Surrogate-model predictions

Crystal  Theory  Remark  Work of separation [J/m²]
TiSi$_2$(001) [Cmcm]/tetragonal Y$_2$BiO$_2$(001) interface  ML-predicted r2SCAN+rVV10  -  2.15
α-Ta(100)/orthorhombic BaGeO$_3$(001) interface  ML-predicted r2SCAN+rVV10  this method failed a lab check: work of separation  1.37